Surrogate-model predictions for materials that may not exist

[ML-r2SCAN] Mn2CoRh [I-4m2]: interband ε2 at 1.5 eV = 32
[ML-r2SCAN] MgSc3Ga3Pd12Au19 [R-3m]: interband ε2 at 1.5 eV = 19
[ML-r2SCAN] LaCu3Zn2 [P6/mmm]: interband ε2 at 1.5 eV = 17
[ML-r2SCAN] AlGa2Ge2Ir [Pmm2]: interband ε2 at 1.5 eV = 20
[ML-r2SCAN] MnNi6Al [Fm-3m]: interband ε2 at 1.5 eV = 30
[ML-r2SCAN] LiBe6AlIn3CuAg8 [P63mc]: interband ε2 at 1.5 eV = 22
[ML-r2SCAN] Ca5YPt6 [Cmmm]: interband ε2 at 1.5 eV = 34
[ML-r2SCAN] GdMnP [P63/mmc]: interband ε2 at 1.5 eV = 17
[ML-r2SCAN] Th3Ge3PdRh2 [Pnma]: interband ε2 at 1.5 eV = 23
[ML-r2SCAN] MgRhIn2 [Cmcm]: interband ε2 at 1.5 eV = 20
[ML-r2SCAN] Zr2Ti6Mn3Al4Pd [I-4]: interband ε2 at 1.5 eV = 29
[ML-r2SCAN+rVV10] K8EuS6 [I-42m]: interband ε2 at 1.5 eV = 0.31
[ML-r2SCAN] Sr2Ga2Ag9Au6 [P4/mmm]: interband ε2 at 1.5 eV = 19
[ML-r2SCAN] Co2Ni2Al3 [C2/m]: interband ε2 at 1.5 eV = 22
[ML-r2SCAN+rVV10] Pd8AuBi2 [C2/m]: interband ε2 at 1.5 eV = 28
[ML-r2SCAN] Be3Sn [Fm-3m]: interband ε2 at 1.5 eV = 25
[ML-r2SCAN] LaAu11Al [C2/m]: interband ε2 at 1.5 eV = 25
[ML-r2SCAN] Ni2IrPt [Cmmm]: interband ε2 at 1.5 eV = 37
[ML-r2SCAN+rVV10] Bi4AsSe2S [P2/m]: interband ε2 at 1.5 eV = 20
[ML-r2SCAN+rVV10] CaMg3In2 [C2/m]: interband ε2 at 1.5 eV = 34
[ML-r2SCAN] SrAsSn2 [P21/m]: interband ε2 at 1.5 eV = 16
[ML-r2SCAN] Sr2Pd4Zn3 [Cmce]: interband ε2 at 1.5 eV = 21
[ML-r2SCAN] YCo2Zn10 [Cmcm]: interband ε2 at 1.5 eV = 30
[ML-r2SCAN] BaTiCuAu [C2/m]: interband ε2 at 1.5 eV = 19
[ML-r2SCAN] MgRuAl11 [C2/m]: interband ε2 at 1.5 eV = 48
[ML-r2SCAN] Hf2TiGaN [I4/m]: interband ε2 at 1.5 eV = 22
[ML-r2SCAN] ZrTaPdGa [P-3m1]: interband ε2 at 1.5 eV = 25
[ML-r2SCAN] Y4Zn8InRu2Pt [Amm2]: interband ε2 at 1.5 eV = 25
[ML-r2SCAN] HfRu5Cu2 [I4/mmm]: interband ε2 at 1.5 eV = 53
[ML-r2SCAN] Ba2NiSi3 [P-62m]: interband ε2 at 1.5 eV = 10
[ML-r2SCAN] Sc3ZrIr4 [R-3m]: interband ε2 at 1.5 eV = 20
[ML-r2SCAN] YNbGa [P4/nmm]: interband ε2 at 1.5 eV = 23